Rough figures, taken from calculations and perturbed at random

monoclinic HfO2, In_Hf-Si_Hf pair
functional: approximate HSE06
remark: the host may rearrange around In_Hf–Si_Hf(+1)
binding energy (positive if they attract) (In_Hf(0) + Si_Hf(+1) → In_Hf–Si_Hf(+1)): 0.34 eV

4H-SiC (space group P63mc), Ga on Si's site next to vanadium (V, which isn't a vacancy) on Si's site
functional: approximate HSE06
complex binding energy (positive = bound) for Fermi energy at the valence band edge: 0.04 eV

silicon, Al_Si-In_Si pair
functional: approximate HSE06
Fermi-level-dependent binding energy at mid-gap: -0.06 eV